Estimated by a model fitted to DFT

Task: estimate the estimated r2SCAN+rVV10 result for cubic ZrB12(111) on a cubic LaMg3(111) substrate.
Answer: W_sep 4.2 J/m²

Task: estimate the estimated r2SCAN+rVV10 result for orthorhombic ZrSi2(021) on a cubic Pt(110) substrate.
Answer: W_sep 5 J/m²

Task: estimate the estimated r2SCAN+rVV10 result for cubic AuZn(100) on a cubic Ti3InN(100) substrate.
Answer: W_sep 2.7 J/m²

Task: estimate the estimated r2SCAN+rVV10 result for hexagonal ZnS(0001)B on a cubic Mg2Ge(111) substrate.
Answer: W_sep 0.6 J/m²

Task: estimate the estimated r2SCAN+rVV10 result for I4/m Ga2Te5(100) on R-3m RbSmS2(0001).
Answer: W_sep 0.3 J/m²

Task: estimate the estimated r2SCAN+rVV10 result for cubic NiAl(110) on an orthorhombic W2C(010) substrate.
Answer: W_sep 4.1 J/m²

Q: What does estimated r2SCAN+rVV10 give for cubic Ir(100) on a cubic YPd3(110) substrate?
A: The W_sep is 3.9 J/m².

Task: estimate the estimated r2SCAN+rVV10 result for cubic LaBi(100) on a cubic Co2MnSi(110) substrate.
Answer: W_sep 1.9 J/m²

Task: estimate the estimated r2SCAN+rVV10 result for cubic HfIr3(111) on a trigonal HfS2(0001) substrate (remark: this method failed a lab check: work of separation).
Answer: W_sep 1.5 J/m²

Task: estimate the estimated r2SCAN+rVV10 result for cubic NdPdBi(110) on an orthorhombic ScAlN2(010) [wurtzite (10-10)] substrate.
Answer: W_sep 1.7 J/m²

Q: What does estimated r2SCAN+rVV10 give for orthorhombic Ga(001) on a rhombohedral Sr2NBr(10-14) substrate (remark: this method failed a lab check: work of separation)?
A: The W_sep is 1.1 J/m².

Task: estimate the estimated r2SCAN+rVV10 result for cubic BaS(100) on a cubic ZnS(110) substrate.
Answer: W_sep 0.4 J/m²

Q: What does estimated r2SCAN+rVV10 give for Fm-3m TbN(100) on Pm-3m TlCl(100)?
A: The W_sep is 0.4 J/m².

Q: What does estimated r2SCAN+rVV10 give for orthorhombic Zr3AlN(001) on a hexagonal InN(11-20) substrate (remark: this method failed a lab check: work of separation)?
A: The W_sep is 3.2 J/m².

Task: estimate the estimated r2SCAN+rVV10 result for P63/mmc Os(0001) on P4/mmm MnPt(110).
Answer: W_sep 4.6 J/m²

Q: What does estimated r2SCAN+rVV10 give for cubic V(100) on a cubic AuZn(100) substrate?
A: The W_sep is 3.5 J/m².

Task: estimate the estimated r2SCAN+rVV10 result for tetragonal Zr2Si(101) on a cubic ThGe(100) substrate.
Answer: W_sep 2.3 J/m²

Task: estimate the estimated r2SCAN+rVV10 result for orthorhombic Nb2C(201) on an orthorhombic LaOS(110) substrate (remark: this method failed a lab check: work of separation).
Answer: W_sep 2.9 J/m²

Task: estimate the estimated r2SCAN+rVV10 result for trigonal Nd2O2Se(0001) on a tetragonal ZrO2(100) substrate.
Answer: W_sep 1.8 J/m²

Task: estimate the estimated r2SCAN+rVV10 result for Pbca PdS2(001) on Pnnm InS(100).
Answer: W_sep 0.2 J/m²

Q: What does estimated r2SCAN+rVV10 give for rhombohedral RbLuO2(0001) on a cubic CaF2(111) substrate?
A: The W_sep is 0.2 J/m².

Q: What does estimated r2SCAN+rVV10 give for hexagonal NbB2(0001) on an orthorhombic InS(100) substrate (remark: this method failed a lab check: work of separation)?
A: The W_sep is 2.9 J/m².

Q: What does estimated r2SCAN+rVV10 give for cubic Th(111) on a cubic NiAl(110) substrate?
A: The W_sep is 2.8 J/m².

Q: What does estimated r2SCAN+rVV10 give for I4/mmm Ba2SnO4(001) on R-3 Ba2BiSbO6(01-12)?
A: The W_sep is 0.8 J/m².